Machine-learning estimates, not calculations

Within surrogate r2SCAN+rVV10, TaN(10-10) (P-6m2) grown on LaSn3(100) (Pm-3m) is found to have a work of interfacial separation of 1.84 J/m2. P63/mmc Co(10-11) on Imm2 Cu2SnTe3(010) was studied in surrogate r2SCAN+rVV10, where its work of interfacial separation equals 1.78 J/m2. Within surrogate r2SCAN+rVV10, Ca4As2O(001) (I4/mmm) grown on Bi12GeO20(100) (I23) is found to have a work of interfacial separation of 1.09 J/m2. Nb3Au(111) (Pm-3n) grown on Sb(0001) (R-3m) was studied in surrogate r2SCAN+rVV10, where its work of interfacial separation equals 2.41 J/m2. Within surrogate r2SCAN+rVV10, I4/mmm VNi3(001) on Pnma SrNbO3(010) is found to have a work of interfacial separation of 3.05 J/m2. Within surrogate r2SCAN+rVV10, Re(0001) (P6_3/mmc) grown on LaPt2(110) (Fd-3m) is found to have a work of interfacial separation of 3.41 J/m2. NaInS2(10-14) (R-3m) grown on Si(110) (Fd-3m) was studied in surrogate r2SCAN+rVV10, where its work of interfacial separation equals 1.07 J/m2. WSi2(001) (I4/mmm) grown on TbZn(100) (Pm-3m) was studied in surrogate r2SCAN+rVV10, where its work of interfacial separation equals 3.47 J/m2. Au(111) (Fm-3m) grown on SnF3(100) (Fm-3m) was studied in surrogate r2SCAN+rVV10 (remark: this method failed a lab check: work of separation), where its work of interfacial separation equals 0.33 J/m2. Within surrogate r2SCAN+rVV10, SmRh(110) (Pm-3m) grown on HfZrO4(001) (P-1) [baddeleyite (001)] (remark: this method failed a lab check: work of separation) is found to have a work of interfacial separation of 2.1 J/m2. P4mm PbTiO3(100) on P4/nmm LaCuOSe(101) was studied in surrogate r2SCAN+rVV10, where its work of interfacial separation equals 1.5 J/m2. Within surrogate r2SCAN+rVV10, Pnnm NiSb2(010) on I41md NbP(101) is found to have a work of interfacial separation of 1.79 J/m2. Within surrogate r2SCAN+rVV10, Bi3Se4(0001) (R-3m) grown on ZnTe(111)A (F-43m) (remark: this method failed a lab check: work of separation) is found to have a work of interfacial separation of 0.31 J/m2. Within surrogate r2SCAN+rVV10, RbHoSe2(10-11) (R-3m) grown on MgGeN2(100) (Pna2_1) is found to have a work of interfacial separation of 0.79 J/m2. Within surrogate r2SCAN+rVV10, TiN(001) on TaN-terminated ε-TaN-structured TaN(11−21) (remark: this method has passed no lab check, and failed one on pairs that react) is found to have a work of separation (WoS) of 2.49 J/m2. I4/mcm Zr2Si(101) on Pa-3 ZnSe2(110) was studied in surrogate r2SCAN+rVV10 (remark: this method failed a lab check: work of separation), where its work of interfacial separation equals 3.01 J/m2. I4/mcm Ta5Ge3(110) on Fm-3m Al(100) was studied in surrogate r2SCAN+rVV10, where its work of interfacial separation equals 3.39 J/m2. PbS(111) (Fm-3m) grown on Cs2TeCl6(110) (Fm-3m) was studied in surrogate r2SCAN+rVV10, where its work of interfacial separation equals 0.23 J/m2. Within surrogate r2SCAN+rVV10, HfTe2(0001) (P-3m1) grown on Mo3Ga(110) (Pm-3n) is found to have a work of interfacial separation of 1.86 J/m2. Within surrogate r2SCAN+rVV10, Co(100) (Fm-3m) grown on IrSb3(110) (Im-3) (remark: this method failed a lab check: work of separation) is found to have a work of interfacial separation of 2.78 J/m2. Fd-3m TiW(100) [bcc (100)] on C2/m Ta2Te3(20-1) was studied in surrogate r2SCAN+rVV10, where its work of interfacial separation equals 1.68 J/m2. Cu(111) (Fm-3m) grown on Pd2Si(10-10) (P-62m) was studied in surrogate r2SCAN+rVV10, where its work of interfacial separation equals 3.09 J/m2. Within surrogate r2SCAN+rVV10, I4/mcm Ba3TiS5(001) on Fm-3m CaSe(100) is found to have a work of interfacial separation of 0.48 J/m2. Ta2Si(211) (I4/mcm) grown on B6As(10-11) (R-3m) was studied in surrogate r2SCAN+rVV10 (remark: this method failed a lab check: work of separation), where its work of interfacial separation equals 3.48 J/m2. PdCoO2(0001) (R-3m) grown on YZn(100) (Pm-3m) was studied in surrogate r2SCAN+rVV10, where its work of interfacial separation equals 6.22 J/m2. TiAl(101) on IrSi(011) (MnP structure) was studied in surrogate r2SCAN+rVV10 (remark: this method has passed no lab check, and failed one on pairs that react), where its work of separation (WoS) equals 3.44 J/m2. Nb3B2(100) (P4/mbm) grown on NdSb(100) (Fm-3m) was studied in surrogate r2SCAN+rVV10, where its work of interfacial separation equals 2.3 J/m2. Within surrogate r2SCAN+rVV10, CuAl2(101) (I4/mcm) grown on PtAl(100) (P2_13) is found to have a work of interfacial separation of 2.88 J/m2. P6/mmm TiB2(10-12) on R32 Ni3Se2(01-12) was studied in surrogate r2SCAN+rVV10, where its work of interfacial separation equals 2.67 J/m2. Within surrogate r2SCAN+rVV10, La2BiO2(101) (I4/mmm) grown on K2HgO2(001) (I4/mmm) (remark: this method failed a lab check: work of separation) is found to have a work of interfacial separation of 0.7 J/m2. Within surrogate r2SCAN+rVV10, W(110) (Im-3m) grown on TaN(100) (Fm-3m) is found to have a work of interfacial separation of 4.09 J/m2. Within surrogate r2SCAN+rVV10, BaSnO3(100) (Pm-3m) grown on BaCeO3(010) (Pnma) is found to have a work of interfacial separation of 1.33 J/m2.